Formula & Symmetry & Method & Result \\
\hline
YV$_9$Cd$_2$ & No. 127 & ML-DFT-r2SCAN & solar-weighted absorptance of an optically thick sample 41 % \\
MgTi$_3$O$_4$ & No. 221 & ML-DFT-r2SCAN & F$_{vib}$ including zero-point energy at 298 K 43 meV atom⁻¹ \\
Ba$_2$TaZn$_4$O$_8$ & No. 8 & ML-DFT-r2SCAN & Young's modulus of elasticity 114 GPa \\
Sr2In2SiAg4Rh & Pm & ML-DFT-r2SCAN & second-order elastic constant C$_{66}$ 21 GPa \\
Sr6Ta2V12In9W3 & Pm & ML-DFT-r2SCAN & ε$_2$^inter(1.5 eV) 25 \\
Bi$_2$Se$_3$ (0001)/PbSe (100) heterojunction, lattice match 2 & - & ML-r2SCAN+rVV10 with HSE06 band edges & band offset CBM(Bi$_2$Se$_3$) − CBM(PbSe) -1.2 eV \\
HfZn & Pm-3m & ML-DFT-r2SCAN & ε$_2$^inter(0.75 eV) 31 \\
ZnCr2Pd9 & P4/mmm & ML-DFT-r2SCAN & relative change in magnetic moment per unit volumetric strain, (dM/M)/(dV/V) 0.6 \\